Estimates, from a fitted model

For each compound: ML-estimated formation energy [eV per atom]; ML-estimated Young's modulus [GPa]; ML-estimated compression modulus [GPa]; ML-estimated mean atomic volume [Å³/atom]; ML-estimated Debye characteristic temperature [K]
YW₆O₈ | -1.87, 201, 191, 12.5, 372
Sn₄.₀₀₈P₀.₅₈₄Si₂.₃₃₆ | 0.00, 79, 62, 27, 270
W₀.₉₅Te₀.₀₅F₆ | -2.61, 20.1, 10.7, 14.6, 181
ZrBr₄ | -1.58, 16.0, 10.6, 33, 127
BeP₂O₄ | -2.30, 51, 29.7, 13.2, 396
Lu₃Ni₄ | -0.50, 108, 107, 17.1, 247
Ta3.85Ge0.15 (Pm-3n) | -0.08, 211, 215, 18.0, 267
KSSe₃ (Pm3̄m, cubic) | -0.50, 19.2, 14.7, 29, 158
HfIn₂S₂I₄Br₂ | -0.96, 23.1, 16.1, 34, 127
EuTm₂S₄ | -2.39, 92, 72, 23, 267
Ti₃GeO₈ | -2.93, 233, 207, 10.6, 668
Ga₂Fe | -0.16, 160, 125, 13.7, 401
SmGaS₃ | -1.66, 81, 72, 22, 299
Hg2Bi6 | -0.01, 28.2, 41.3, 30, 94.5
YbHo | -0.03, 33.1, 21.9, 37, 130
SrB₄ | -0.43, 271, 144, 11.2, 789
BeAg₂H₄ | 0.07, 44.0, 39.8, 10.4, 266
O5SSr2 | -2.70, 76, 68, 14.4, 364
Ge₃Bi₂Se₆ | -0.37, 54, 43.7, 25, 190
SrNiB6O11 | -2.64, 170, 117, 9.3, 686
K₉S₃N | -0.89, 25.5, 20.7, 31, 232
MgPt | -0.80, 152, 134, 15.4, 297
Rb₂AgNdCl₆ | -2.12, 25.0, 24.4, 30, 170
CaO₂ | -2.26, 138, 109, 12.2, 556